Output of a DFT surrogate for real and hypothetical materials (not simulated directly).

When Pb2UBr8 in C2/m, monoclinic is calculated with ML-r2SCAN+rVV10, the hole mass is 9.5 m_e.
When Ti3O7 in P21 is calculated with ML-r2SCAN+U, the hole mass is 4.3 m_e.
We ran ML-r2SCAN on Ca3AlN3 in Cmce, orthorhombic and found that its hole mass is 2.05 m_e.
We ran ML-r2SCAN on Ba2SnSe3F2 in Pnma, orthorhombic and found that its hole mass is 1.79 m_e.